Values estimated by a neural network for known or invented materials.

With ML-r2SCAN with HSE06 band edges, we obtain for a Mn antisite on the Ti site in sodium manganese titanium sulfide (NaMnTiS3) (Pnma) (remark: further charges may be stable) a charge-state transition level (0/-) referenced to the VBM of 0.8 eV.
With ML-r²SCAN, we obtain for BFe6N2Zn (R-3m) a heat of formation of -0.1 eV per atom.
Calculations on scandium tungsten oxide (Sc2WO6) (P312) with ML-r2SCAN+U yield a predicted VBM–CBM gap of 3.5 eV.
With ML-r2SCAN+rVV10, we obtain for S14Te12W7 (P3) a shear modulus of elasticity of 16 GPa.
With ML-r²SCAN, we obtain for yttrium zirconium platinum silicide (YZrPt2Si2) (P-3m1) a predicted VBM–CBM gap of 0.0 eV.
Calculations on the (110) surface of Cd3Zn2TeS4 (Imm2) with ML-r2SCAN+rVV10 yield an E_surf of 0.5 J/m2.
With ML-r²SCAN, we obtain for a neutral vacant Fe site in FeS10Sb2Sc4 (Pbcm) (at the Fe-rich extreme) a formation enthalpy of 0.5 eV.
Calculations on the Co3Nb/a-ZrO2 interface, with 7 interfacial O atoms per nm² with ML-r²SCAN (remark: a learned potential made the glass; this method failed a lab check) yield an effective metal work function of 4.6 eV.
With ML-r2SCAN+rVV10 with HSE06 band edges, we obtain for 1L-PtS2 contacted by 1T-TaS2 (remark: this method failed a lab check) a φBn of 1.0 eV.
With ML-r2SCAN+rVV10, we obtain for RuAl(110) in contact with MoO2(−101) (remark: this method failed a lab check) an interface separation energy of 2.1 J/m2.
With ML-r2SCAN with HSE06 band edges, we obtain for HfB2/β-Ga2O3(100) (remark: this method failed a lab check) a φBn of 0.2 eV.
With ML-r²SCAN, we obtain for Cl6GeNb3P3Sb (Im-3) a heat of formation of -1.1 eV per atom.